{"formula": "amorphous Si13Se57S30 (at.%)", "xc": "ML-r2SCAN with HSE06's shift", "remark": "a learned potential made the glass; this method failed a lab check", "estimated Tauc gap [eV]": 1.76}
{"formula": "Y6Al2N", "sg": "Fm-3m, No. 225", "xc": "ML-r²SCAN", "shear modulus [GPa]": 42.8}
{"formula": "NaCaSmS7", "sg": "C2, No. 5", "xc": "ML-r2SCAN+rVV10", "remark": "4f levels left out", "estimated band gap [eV]": 1.67}
{"formula": "GeS", "sg": "Pnma", "case": "Co on Ge's site, in the growth that favours it most", "xc": "ML-r2SCAN+rVV10 with HSE06 band edges", "remark": "further charges may be stable", "formation energy with Fermi level in mid gap [eV]": 1.38}
{"formula": "Sr2SiSe4", "sg": "Pnma", "case": "neutral Se vacancy, Se-rich", "xc": "ML-r²SCAN", "formation energy [eV]": 2.92}
{"formula": "Ba2MnV4Zn2O16", "sg": "I4/mcm, No. 140", "xc": "ML-HSE06, on the structure from r2SCAN+U", "electronic permittivity": 4.10}
{"formula": "Na2SbO(OH)5", "sg": "P-1", "xc": "ML-r2SCAN+U", "hole mass [m_e]": 15.9}
{"formula": "PtSb/Ge(110) stack", "xc": "ML-r2SCAN with HSE06 band edges", "remark": "this method failed a lab check", "electron barrier [eV]": 0.68}
{"formula": "amorphous (ZnO)0.571(Ga2O3)0.242(SiO2)0.186", "xc": "ML-r²SCAN", "remark": "a learned potential made the glass", "static dielectric constant": 10.5}
{"formula": "Ca2InN3", "sg": "P-1, No. 2", "xc": "ML-HSE", "estimated band gap [eV]": 1.69}
{"formula": "BAs", "sg": "F-43m, No. 216", "case": "substitutional Zr impurity at the B site (Zr_B)", "xc": "an ML model of the study of a defect (r2SCAN, against HSE06's band edges)", "remark": "further charges may be stable", "defect's formation energy in mid-gap, under the growth that favours it [eV]": 4.73}
{"formula": "amorphous Si0.96La0.04O0.523N0.971", "xc": "ML-r2SCAN+rVV10", "remark": "a learned potential made the glass", "Young's modulus [GPa]": 186}
{"formula": "amorphous (Y2O3)0.425(Nb2O5)0.345(ZrO2)0.23", "xc": "ML-r2SCAN+rVV10", "remark": "a learned potential made the glass", "Young's modulus [GPa]": 106}
{"formula": "In0.375Al0.625As0.625P0.375/Al0.625In0.375P heterostructure, (001) orientation, at the in-plane lattice constant of GaAs", "xc": "ML-HSE06 + spin-orbit coupling", "remark": "this method failed a lab check", "electron barrier from the first layer into the second [eV]": -0.17}
{"formula": "BaSrCa7La2Cu", "sg": "P2221, No. 17", "case": "neutral Ca vacancy (V_Ca), Ca-rich growth conditions", "xc": "ML-r²SCAN", "formation energy [eV]": 0.86}
{"formula": "fluorite-type NiSi2(110) deposited on tetragonal Ba3In2O6(001)", "xc": "ML-r2SCAN+rVV10 with HSE06 band edges", "remark": "this method failed a lab check", "electron barrier [eV]": -0.11}
{"formula": "PbI2 monolayer/Pt(100) interface", "xc": "ML-r2SCAN+rVV10", "unrelaxed work of separation [J/m²]": 1.54}
{"formula": "RaSn(BO3)2 (01-12) surface", "sg": "R-3, No. 148", "xc": "an ML model of the study of adsorption in HSE06+D4 (starting from r2SCAN's structures)", "adsorption energy of OH by HSE06+D4 [eV]": 1.81}
{"formula": "Y7Sb4", "sg": "P-6m2", "xc": "ML-r²SCAN", "estimated band gap [eV]": 0.00}
{"formula": "Mg3In4Ge10Te5Ru2", "sg": "Pmn21, No. 31", "xc": "ML-r2SCAN+rVV10", "formation energy [eV/atom]": -0.26}
{"formula": "K4C5O12 (0001) surface", "sg": "R-3, No. 148", "xc": "ML-r2SCAN+rVV10", "ionization potential [eV]": 5.26}
{"formula": "As", "sg": "R-3m", "case": "dilute Rh solute", "xc": "ML-r2SCAN+rVV10", "heat of solution from its element [eV]": 0.00}
{"formula": "Ga4GeSe8", "sg": "C2/m, No. 12", "xc": "ML-r²SCAN", "static dielectric constant": 17.2}
{"formula": "Sc8Ti3Sn3N16", "sg": "P3, No. 143", "xc": "ML-r²SCAN", "estimated band gap [eV]": 1.10}